In place of calculations or measurements, all entries below give a machine-learned model's estimate of what the named method would yield. Some random noise has been added.

The neutral-pair binding energy (positive when the pair is more stable than its separate neutral parts) obtained with ML-estimated HSE06 for the nearest-neighbour pair of the Na_In substitutional defect and one Mo atom in an interstitial position in bixbyite In2O3 is 5.66 eV.
Entry for the Mg2V complex in Si after capturing interstitial Hf: ML-estimated HSE06 neutral-interstitial binding energy = about 2.2 eV.
ML-estimated r2SCAN interfacial segregation energy (energy at the preferred interface site, taking the semiconductor interior as zero) for Bi on the Si sublattice at the plane of contact between Sr (fcc) and Si(001) (remark: an idealized interface): -1.9 eV.
Going by ML-estimated r2SCAN, the energy of segregation (dopant at the optimal interface site minus dopant in the semiconductor) for the Nb3Au2/Ge(001) heterointerface hosting an interstitial Nb atom (remark: an idealized interface) should be -2.6 eV.
